Estimates, from a fitted model

# ML-estimated Debye temperature [K]; ML-estimated highest zone-centre phonon frequency [cm⁻¹]; ML-estimated Young's modulus [GPa]; ML-estimated volume modulus [GPa]
AsTeS 181 340 30 22.6
YSi₂Mo₂C 447 610 250 172
Pd₁₇S₁₅ (palladium sulfide) (space group Pm3̄m) 292 380 100 124
intermetallic SrGaCu₄ 278 240 90 79
MgSiPd 355 370 120 110
LaO₂PGe (space group I4/mmm) 357 640 110 76
In0.1Y1.9O3 487 630 180 149
SrGeSi₃ (space group I4mm) 376 400 100 68